Source of all values: a machine-learned model estimating the named method's output, not calculations or measurements. Some random noise has been added.

The estimated HSE06 functional places the binding energy (drop in energy from two distant neutral defects to one neutral pair) for a defect pair in CeO2 with interstitial B next to a single H atom replacing O at 1.7 eV.
For a complex of O on the Se sublattice and interstitial Ti at nearest-neighbour separation in ZnSe (F-43m), the neutral-pair binding energy at the estimated HSE06 level of theory is 1.7 eV.
The estimated HSE06 number for the neutral-state binding energy of a pair of adjacent defects in bixbyite In2O3 comprising one Cr atom in place of a host In atom and an interstitial Ni atom is about 0.8 eV.
Estimated HSE06 puts the neutral-pair binding energy for a complex of Mg occupying one Si site and one Pd atom in an interstitial position at nearest-neighbour separation in SiC (F-43m) at about 3.00 eV.
With estimated HSE06, the association energy (energy released on pairing, with all species neutral) for the Au interstitial as a nearest neighbour of the O interstitial in MoS2 (P63/mmc) is about 0.6 eV.
Based on estimated HSE06, the defect-defect binding energy for substitutional Mo on the In site next to a vacant O site in In2O3 (Ia-3) (remark: all defects neutral) is estimated at -0.7 eV.
At the estimated HSE06 level, the neutral complex binding energy for zircon, ZrSiO4 containing Ge substituting for Si and an empty Si lattice site as nearest neighbours is 2.2 eV.
The table lists the estimated HSE06 neutral-pair binding energy (positive when the pair is more stable than its separate neutral parts) for a defect pair in fluorite CeO2 with Mo at an interstitial site next to Mo at an interstitial site as 0.4 eV.
The estimated HSE06 number for the binding energy (drop in energy from two distant neutral defects to one neutral pair) of the Bi_Hf substitutional defect in the first coordination shell of an extra Co atom between lattice sites in monoclinic HfO2 is 1.4 eV.
